Estimated by a model fitted to DFT

According to ML-predicted r2SCAN+rVV10, the ZnTe(110) (F-43m)/K2S3(010) (Cmc21) interface has an interface separation energy of 0.38 J m-2.

At the ML-predicted r2SCAN+rVV10 level, the LaPt2(110) (Fd-3m)/GdScO3(100) (Pnma) interface (remark: this method failed a lab check: work of separation) shows an interface separation energy of 1.94 J m-2.